Within ML-r2SCAN meta-GGA, CuNb2S6 (Pbcn) is found to have an E_form of -0.9 eV per atom. Within ML-r2SCAN+rVV10, Fd-3m LuIr2(111) on F-43m BN(100) (remark: this method failed a lab check) is found to have a work per unit area to separate the interface into two free surfaces of 4.1 J/m^2. Within ML-r2SCAN+rVV10, a neutral sulfur vacancy defect in La₂Sc₁₄Te₁₆SeS₇ (Pa3̄) (S-rich conditions) is found to have an E_form of 4.3 eV. Within ML-HSE06 + SOC, InAs/In0.4375Al0.4375Ga0.125As0.3125P0.6875 on InP(001) (remark: this method failed a lab check) is found to have an electron barrier from InAs into In₀.₄₃₇₅Al₀.₄₃₇₅Ga₀.₁₂₅As₀.₃₁₂₅P₀.₆₈₇₅ of 0.9 eV. A neutral potassium vacancy defect in RbK₃(SeO₄)₂ (P2₁/c) (K-rich conditions) was studied in ML-r2SCAN meta-GGA, where its E_form equals 5.7 eV. Na₂TiGe₄O₁₁·2H₂O (P42₁2) was studied in ML-r2SCAN meta-GGA, where its hole eff. mass equals 15 mₑ. Re solute in Pd at 850 K was studied in ML-r2SCAN meta-GGA, where its free energy of solute segregation to grain boundaries equals -0.2 eV. the CuAl–gallium phosphide (110) interface was studied in ML-r2SCAN meta-GGA, where its interface energy per unit area equals 1.1 J/m^2. Within ML-r2SCAN+rVV10, the MgCu2-type HfMo₂ (100)/orthorhombic thallium fluoride (100) interface (remark: this method failed a lab check) is found to have a work per unit area to separate the interface into two free surfaces of 1.5 J/m^2. Within ML-r2SCAN+U, Mg₇CrMo₁₆O₃₂ (I222) is found to have an electron band mass of 10 mₑ. Within ML-r2SCAN with HSE06 band edges, the iron germanide–boron arsenide (001) interface (remark: this method failed a lab check) is found to have an n-type Schottky barrier height of 1.2 eV. R-3c Al2O3(0001) on F-43m YPtSb(110) was studied in ML-r2SCAN+rVV10 (remark: this method failed a lab check), where its work per unit area to separate the interface into two free surfaces equals 1.6 J/m^2. Within ML-r2SCAN+U+rVV10, CsKMn₂Br₆ (C2/c) is found to have an electron band mass of 0.5 mₑ. AgNi₂RuO₆ (P6₃) was studied in ML-r2SCAN, quasi-harmonic to first order, where its mean linear thermal expansion coefficient at 300 K from r2SCAN equals 8 ppm/K. Within ML-r2SCAN+rVV10, the 1L-MoTe₂/nickel monoaluminide (110) interface is found to have an unrelaxed interfacial cleavage energy of 0.8 J/m^2. Within ML-HSE06 hybrid DFT, C10H8Cl3NOS (C2) is found to have a predicted E_gap of 4.2 eV.